Crystal	Space group	Case	Method	Remark	Result
platinum silicide (100)/CsHgF3 (100) Schottky contact	-	-	ML-r²SCAN+rVV10 with HSE06 band edges	this method failed a lab check	n-SBH 0.11 eV
InSb7Te12	C2/m	(0 0 1) facet	ML-r²SCAN+D4	-	ionization energy 5.02 eV
ordered Hg6Bi2Te2.5S6.5	P6_5	-	ML-r²SCAN+rVV10	-	estimated band gap 1.14 eV
Ag2HoSi2	I4/mmm	(1 1 0) facet	ML-r²SCAN	-	vacuum work function 4.13 eV
LaNaCs2Br6	Fm-3m	-	ML-HSE	-	estimated band gap 5.55 eV
amorphous NbZrOxNy (Nb:Zr = 92:8, O:N = 50:50)	-	-	ML-r²SCAN+rVV10	a learned potential made the glass	formation energy E_f -2.03 eV/atom
Au3S4	Fd-3m	(3 3 1) facet	ML-r²SCAN	-	surface formation energy 0.27 J/m^2
Mg13Pd2O16	C2/m	(0 0 1) facet	ML-r²SCAN+U+rVV10	-	ionization energy 5.13 eV
Cd(0001) on BaO(110) (rock salt structure)	-	-	ML-r²SCAN+rVV10 with HSE06 band edges	-	n-SBH 0.68 eV
VNi2 on top of silicon (100), with segregated Au	-	-	ML-r²SCAN with HSE06 band edges	this method failed a lab check	n-SBH 0.62 eV
Pt4Ir3OsSi4	P-43m	-	ML-r²SCAN	-	bulk modulus B 265 GPa
amorphous Hf0.71Ta0.29O2.145	-	-	ML-r²SCAN+rVV10	a learned potential made the glass	modulus of elasticity 135 GPa
ordered Mn2In0.5Ga0.5Ir	I-4m2	(1 0 0) facet	ML-r²SCAN	-	vacuum work function 4.43 eV
InCuGeS4	Pba2	vacant sulfur site	ML-HSE	further charges may be stable	(0/-) charge transition level above the VBM 1.83 eV
AlScMgSiN4	Pc	interchange of one Sc atom and one Al atom, charge: 0	ML-r²SCAN	-	antisite pair formation energy (nearby sites) 0.41 eV
amorphous Sc74Al26 oxide	-	-	ML-r²SCAN with HSE06's shift	a learned potential made the glass; this method failed a lab check	estimated E_Tauc 5.56 eV